This document contains no calculations or measurements, only machine-learned estimates of what each named method would give. Some random noise has been added.

The value we adopt for the surrogate HSE06 binding energy for neutral pair from neutral constituents (positive means attraction) of the V_W–Cᵢ pair in 2H-tungsten(IV) sulfide (No. 194) is about 1.99 eV.
The surrogate HSE06 result for the E_bind (neutral defects, energy cost of separating the pair) of interstitial Fe next to interstitial Pd in bixbyite In2O3 (Ia-3) is 0.9 eV.
This section concerns a pair made of Ti at an interstitial site and a Sn-on-W substitution (Ti_{i}–Sn_{W}) in 2H-tungsten(IV) selenide, whose pairing energy for neutral pair from neutral constituents (positive = bound) in surrogate HSE06 is about 2.1 eV.
Here the E_bind for neutral defects (> 0 is attractive) for a pair made of a P substitutional on S and Mo in an interstitial position in tungstenite (WS2) (P6_3/mmc, no. 194) is given by surrogate HSE06 as 2.2 eV.
With exchange and correlation described by surrogate HSE06, the binding energy (positive if they attract) (between neutral defects) for the Ge_{Zn}–Znᵢ complex in zincblende ZnS is 1.1 eV.
The surrogate HSE06 functional places the pair binding energy (neutral pair from neutral constituents, isolated defects minus complex) for a defect pair of a Hf-on-Cu substitution and Ag at an interstitial site in cuprite Cu2O at 2.00 eV.
Note on the (Ru_Si + V_O) complex in zircon (ZrSiO₄): binding energy (positive if they attract) (between neutral defects) with surrogate HSE06 is 4.39 eV.
The surrogate HSE06 prediction for the binding energy Eb (energy cost of separating the pair) for neutral defects of a scandium interstitial next to an arsenic-on-tellurium substitution in zinc-blende cadmium telluride (F-43m) is about 2.3 eV.
The table lists the surrogate HSE06 Eb (energy cost of separating the pair) for neutral defects for the (Zr_i + O_i) complex in hexagonal lanthanum sesquioxide as about 4.2 eV.
The short answer is that the surrogate HSE06 pair binding energy (energy cost of separating the pair) for neutral defects for the Cr–Y complex (Cr_i–Y_Zn) in zinc-blende ZnSe is 0.6 eV.
With the surrogate HSE06 functional, the binding energy E_b for neutral defects (positive means attraction) for C on O's site next to Mn on Sn's site in alpha-SnO (P4/nmm) works out to 1.8 eV.
The predicted defect binding energy (pair and separate parts all uncharged, positive means bound) for a complex of the barium-on-Te substitution and a vacancy on the Te sublattice at nearest-neighbour separation in MoTe2 monolayer, using surrogate HSE06, is about 0.4 eV.
Question: For vanadium at an interstitial site adjacent to B at an interstitial site in 3C-SiC, what is the binding energy (positive if they attract) (between neutral defects) in surrogate HSE06? Answer: about 2.0 eV.
Density functional theory with surrogate HSE06 puts the complex binding energy (positive if bound) for neutral pair from neutral constituents for a vacancy of As next to F on As's site in cubic BAs (F-43m) at 1.0 eV.
Property: binding energy (positive if they attract) (between neutral defects); system: Bi on O's site next to Mg on In's site in bixbyite In2O3 (Ia-3); surrogate HSE06 value: about 2.3 eV.
Going by surrogate HSE06, the complex binding energy (neutral defects, positive = bound) for As at the O position adjacent to Ta at the Ge position in tetragonal GeO₂ should be about 0.66 eV.
For reference, the surrogate HSE06 binding energy of the complex for neutral defects (positive if bound) for Na at a substitutional site adjacent to Mg at a substitutional site in C (Fd-3m, #227) is 4.1 eV.
